ErNi2Al (space group P63/mmc); ML-r²SCAN; optical dielectric constant (imaginary part, 633 nm): 15
Rh3Ga2Cu (space group P4/mmm, no. 123); ML-r²SCAN; optical dielectric constant (imaginary part, 633 nm): 19
Ba3GaZn (space group Cmcm, no. 63); ML-r²SCAN; optical dielectric constant (imaginary part, 633 nm): 13
Mg2AuCu (space group P4/mmm, no. 123); ML-r²SCAN; optical dielectric constant (imaginary part, 633 nm): 17
In2Zn5 (space group P4/mbm, no. 127); ML-r²SCAN; optical dielectric constant (imaginary part, 633 nm): 22
N3Sb2 (space group Cmmm, no. 65); ML-r²SCAN; optical dielectric constant (imaginary part, 633 nm): 4
Sn8Ge4PtAu4 (space group Im-3, no. 204); ML-r²SCAN; optical dielectric constant (imaginary part, 633 nm): 29
Sc3Pd2P (space group P4132, no. 213); ML-r²SCAN; optical dielectric constant (imaginary part, 633 nm): 14
F6Au5Zn (space group Immm); ML-r²SCAN; optical dielectric constant (imaginary part, 633 nm): 3
Nb2Ga36Cu3Sn9Au2 (space group Cm, no. 8); ML-r²SCAN; optical dielectric constant (imaginary part, 633 nm): 36
La4Pd2Ca5 (space group P2/m, no. 10); ML-r²SCAN; optical dielectric constant (imaginary part, 633 nm): 11
TbNiGa2 (space group Cmcm, no. 63); ML-r²SCAN; optical dielectric constant (imaginary part, 633 nm): 20
Pd4Au2Zr3 (space group Imm2, no. 44); ML-r²SCAN; optical dielectric constant (imaginary part, 633 nm): 15
Fe3ZnSn2 (space group P6/mmm); ML-r²SCAN; optical dielectric constant (imaginary part, 633 nm): 20
MgLa2SnO (space group P4/mmm, no. 123); ML-r2SCAN+rVV10; optical dielectric constant (imaginary part, 633 nm): 13
Ca2Cd6GaSn3Rh7Au3 (space group Pmmn, no. 59); ML-r²SCAN; optical dielectric constant (imaginary part, 633 nm): 16
Y5Ru2Bi (space group I4/mcm, no. 140); ML-r²SCAN; optical dielectric constant (imaginary part, 633 nm): 20
La2SrAl3Sn4 (space group P-4m2, no. 115); ML-r²SCAN; optical dielectric constant (imaginary part, 633 nm): 21
ZrNiN (space group P21/m, no. 11); ML-r²SCAN; optical dielectric constant (imaginary part, 633 nm): 15
ZrCoIrZn (space group F-43m, no. 216); ML-r²SCAN; optical dielectric constant (imaginary part, 633 nm): 21
ScNi2Si3 (space group I4/mmm, no. 139); ML-r²SCAN; optical dielectric constant (imaginary part, 633 nm): 17
Tb2GaSn6 (space group P-3m1, no. 164); ML-r²SCAN; optical dielectric constant (imaginary part, 633 nm): 30
YbSnSi (space group P63/mmc, no. 194); ML-r²SCAN; optical dielectric constant (imaginary part, 633 nm): 24
Zr3Be8Co2Pt (space group R-3m, no. 166); ML-r²SCAN; optical dielectric constant (imaginary part, 633 nm): 22
Al2SiPt6 (space group Pmm2, no. 25); ML-r²SCAN; optical dielectric constant (imaginary part, 633 nm): 24
Ti2AgN (space group Cmcm, no. 63); ML-r²SCAN; optical dielectric constant (imaginary part, 633 nm): 20
VPt4Zn3 (space group P4/mmm, no. 123); ML-r²SCAN; optical dielectric constant (imaginary part, 633 nm): 24
RhNi2Co (space group P4mm, no. 99); ML-r²SCAN; optical dielectric constant (imaginary part, 633 nm): 27
Ra2La3Te2P2 (space group Cmmm); ML-r²SCAN; optical dielectric constant (imaginary part, 633 nm): 3
RhPdBi4 (space group P4/mmm, no. 123); ML-r²SCAN; optical dielectric constant (imaginary part, 633 nm): 23
ordered RhAs0.75P0.25 (space group P1, no. 1); ML-r²SCAN; optical dielectric constant (imaginary part, 633 nm): 20
Mn2RhN (space group R3m, no. 160); ML-r²SCAN; optical dielectric constant (imaginary part, 633 nm): 21